According to ML-r2SCAN+rVV10 with HSE06 band edges, Fm-3m Al(100) on a Fm-3m SnTe(111) substrate (remark: this method failed a lab check) has a φBn of 0.35 eV.
According to ML-r²SCAN, Ti3Ge6PbO20 (space group #12) has an effective mass (holes) of 1.82 m_0.
At the ML-r2SCAN with HSE06 band edges level, Cl on O's site in CaY2O4 (space group Pnma) (remark: further charges may be stable) shows a trap level Et − Ev (0/+1) of 5.08 eV.
According to ML-r²SCAN, Sr2CdF6 (space group #136) has a shear modulus G of 16.3 GPa.